K0.4Cs0.6Cl? ML-estimated melting temperature is 820 K. hexagonal strontium magnesium aluminum nitride (SrMg₂AlN₃) [P6₃/mmc]? ML-estimated melting temperature is 1520 K. cesium praseodymium bromide (Cs₃PrBr₆)? ML-estimated melting temperature is 1033 K. intermetallic Ba₂Sn? ML-estimated melting temperature is 1579 K.